Estimated by a model fitted to DFT

[ML-predicted r²SCAN+rVV10] ScTe (10-11) grown on V3B2 (100): interfacial work of separation = 2.94 J/m2
[ML-predicted r²SCAN+rVV10] hexagonal YSi2 (10-11) grown on YRh2 (100): interfacial work of separation = 3.57 J/m2